Machine-learning estimates, not calculations

## α-Al2O3, Al_i defect as a nearest neighbour of a single Na interstitial
ML-estimated HSE06 results
binding energy with the Fermi level at mid-gap: -0.96 eV